Surrogate-model predictions

ML-r²SCAN+rVV10 run on Ir(111)/CeO2(110) (remark: this method failed a lab check: a work of adhesion's change between two substrates) finished: work of separation = 1.45 J/m²
ML-r²SCAN+rVV10 run on Pt2Te3(0001)/Au(100) finished: work of separation = 1.16 J/m²
ML-r²SCAN+rVV10 run on I4/mcm Ta2Ni(110) on Fm-3m PaAs(100) finished: work of separation = 3.68 J/m²
ML-r²SCAN+rVV10 run on cubic GeTe(110)/GaAs(110) finished: work of separation = 0.79 J/m²
ML-r²SCAN+rVV10 run on Os(10-10)/SrAgP(10-10) (remark: this method failed a lab check: work of separation) finished: work of separation = 2.45 J/m²
ML-r²SCAN+rVV10 run on MgO2H2(0001)/SrCl2(111) finished: work of separation = 0.18 J/m²
ML-r²SCAN+rVV10 run on NiSb2(110)/tetragonal BaTiO3(110) (remark: this method failed a lab check: work of separation) finished: work of separation = 0.81 J/m²
ML-r²SCAN+rVV10 run on CuAu3(110)/LaRh(001) finished: work of separation = 3 J/m²